Output of a DFT surrogate for possibly hypothetical materials (not simulated directly).

formula; space group; functional; result
cubic PdSn2; Pa-3; ML-DFT (r2SCAN); intrinsic resistivity at 300 K 20.4 μΩ·cm
triclinic Li9Si4WC4I3O2; P-1; ML-r²SCAN+rVV10; me* 0.79 m₀
orthorhombic Ca4Sb3; Pbam; ML-r²SCAN+rVV10; hole mass 0.54 m₀
monoclinic CaLa8Be4In5SnSb3; C2; ML-DFT (r2SCAN); bulk modulus B0 56 GPa